* Ta-Cu compound Ta3Cu5 (Cmmm, orthorhombic): ML-DFT (r2SCAN) unscreened plasma energy of free electrons 4.72 eV
* ThSn3B (Pm-3m): ML-DFT (r2SCAN) unscreened plasma energy of free electrons 4.88 eV
* Cu2SiAl (Pmmn, orthorhombic): ML-DFT (r2SCAN) unscreened plasma energy of free electrons 6.26 eV
* rhenium silicide (Re3Si2) (P4/mbm, tetragonal): ML-DFT (r2SCAN) unscreened plasma energy of free electrons 3.97 eV
* Ta2Rh2In (I4/mmm): ML-DFT (r2SCAN) unscreened plasma energy of free electrons 4.11 eV
* calcium iridium antimonide (CaIrSb) (Pnma, orthorhombic): ML-DFT (r2SCAN) unscreened plasma energy of free electrons 3.74 eV
* Ni2TaCo5Si2 (P4/mbm): ML-DFT (r2SCAN) unscreened plasma energy of free electrons 2.46 eV
* Sn-Au-Ga compound Sn3Au2Ga4 (C2/m, monoclinic): ML-DFT (r2SCAN) unscreened plasma energy of free electrons 6.13 eV
* Sr-Zn-Ni-Ag compound Sr9Zn2NiAg2 (R-3m, rhombohedral): ML-DFT (r2SCAN) unscreened plasma energy of free electrons 2.02 eV
* Au-Sn compound Au3Sn4 (C2/m, monoclinic): ML-DFT (r2SCAN) unscreened plasma energy of free electrons 6.24 eV
* Ca-Rh-Ag compound Ca3Rh2Ag2 (Cmmm, orthorhombic): ML-DFT (r2SCAN) unscreened plasma energy of free electrons 4.18 eV
* yttrium tin sulfide (Y6SnS5) (C2/m, monoclinic): ML-DFT (r2SCAN) unscreened plasma energy of free electrons 4.18 eV
* rhodium copper nitride (Rh3CuN2) (Ibam, orthorhombic): ML-DFT (r2SCAN) unscreened plasma energy of free electrons 3.57 eV
* ZrRe2 (Cmcm): ML-DFT (r2SCAN) unscreened plasma energy of free electrons 4.02 eV
* bismuth nickel palladium telluride (Bi2NiPd4Te4) (P3m1, trigonal): ML-DFT (r2SCAN) unscreened plasma energy of free electrons 4.14 eV
* Ba-Al-Ni-Pd compound Ba4Al9Ni3Pd9 (Immm, orthorhombic): ML-DFT (r2SCAN) unscreened plasma energy of free electrons 3.55 eV